Properties predicted by machine learning for possibly hypothetical materials

MgV2O2Cl6 [P1] by ML-r²SCAN+U shifted to the HSE06 gap => Δn(589 nm) 0.222
K2BaZn2S4 [C2/m] by ML-r²SCAN+rVV10 shifted to the HSE06 gap => Δn(589 nm) 0.074
Br$_{4}$Cs$_{2}$O$_{2}$U [C2/m] by ML-r²SCAN+rVV10 shifted to the HSE06 gap => Δn(589 nm) 0.085
BaMg3GeN4 [Cm] by ML-r²SCAN shifted to the HSE06 gap => Δn(589 nm) 0.063
SrTa2Si2Ge2O14 [I4mm] by ML-r²SCAN shifted to the HSE06 gap => Δn(589 nm) 0.043
InAg2Cl4 [Imma] by ML-r²SCAN shifted to the HSE06 gap => Δn(589 nm) 0.122
AgF$_{6}$HfLi [P$\bar{3}$1c] by ML-r²SCAN shifted to the HSE06 gap => Δn(589 nm) 0.0102
LiTl2Al3F12 [R-3m] by ML-r²SCAN shifted to the HSE06 gap => Δn(589 nm) 0.0099